1. BaHoCuCoO5 (space group #2): ML-r2SCAN+U (remark: without LO-TO splitting) ω_max(Γ) 650 cm-1
2. Mg4CoO5 (space group #2): ML-r2SCAN+U (remark: without LO-TO splitting) ω_max(Γ) 591 cm-1
3. P4C7Se7 (space group #53): ML-r2SCAN+rVV10 (remark: without LO-TO splitting) ω_max(Γ) 1481 cm-1
4. FeCo2Si7W10 (space group #143): ML-DFT (r2SCAN) (remark: without LO-TO splitting) ω_max(Γ) 447 cm-1
5. CaCdF4 (space group I41/amd): ML-r2SCAN+rVV10 (remark: without LO-TO splitting) ω_max(Γ) 411 cm-1
6. NASICON-type NaHf2(AsO4)3: ML-DFT (r2SCAN) (remark: without LO-TO splitting) ω_max(Γ) 1022 cm-1
7. Cu2BaTiS4 (space group #121): ML-DFT (r2SCAN) (remark: without LO-TO splitting) ω_max(Γ) 419 cm-1
8. K2LiVO4 (space group #4): ML-DFT (r2SCAN) (remark: without LO-TO splitting) ω_max(Γ) 902 cm-1